ML-r2SCAN meta-GGA predicts that the (101) surface plane of copper technetium germanide (CuTc₂Ge₂) (I4/mmm) has an E_vac − EF of 4.7 eV.

ML-r2SCAN meta-GGA predicts that the (101) surface plane of Ti-V compound TiV₅ (P1̄) has an E_vac − EF of 3.8 eV.

ML-r2SCAN meta-GGA gives the (131) surface plane of gadolinium zinc germanide (GdZnGe₃) (Cmmm) an E_vac − EF of 4.1 eV.

ML-r2SCAN meta-GGA predicts that the (041) surface plane of tantalum lutetium selenide (Ta₂LuSe₂) (Cmmm) has an E_vac − EF of 3.7 eV.

ML-r2SCAN meta-GGA predicts that the (101̄1) surface plane of Zr-Ir-In compound Zr₆IrIn₂ (P6̄2m) has an E_vac − EF of 3.7 eV.

ML-r2SCAN meta-GGA gives the (001) surface plane of Ir-Zn compound IrZn₄ (Ccce) an E_vac − EF of 4.4 eV.

ML-r2SCAN meta-GGA predicts that the (112̄) surface plane of niobium lead arsenide (Nb₂PbAs) (P2₁/m) has an E_vac − EF of 4.2 eV.

ML-r2SCAN meta-GGA gives the (100) surface plane of Y-Mg-Pd compound YMg₂Pd (Cmcm) an E_vac − EF of 3.4 eV.

ML-r2SCAN meta-GGA gives the (100) surface plane of Mg-Zn-Al compound MgZnAl₂ (I4̄m2) an E_vac − EF of 4.0 eV.

ML-r2SCAN meta-GGA gives the (110) surface plane of Nb-Mn-Fe compound NbMn₄Fe (F4̄3m) an E_vac − EF of 4.1 eV.

ML-r2SCAN+rVV10 predicts that the (110) surface plane of yttrium gold carbide (Y₃AuC) (Pm3̄m) has an E_vac − EF of 2.7 eV.

ML-r2SCAN meta-GGA predicts that the (110) surface plane of Ti-Ta-Pt compound TiTa₅Pt₂ (P4̄m2) has an E_vac − EF of 4.1 eV.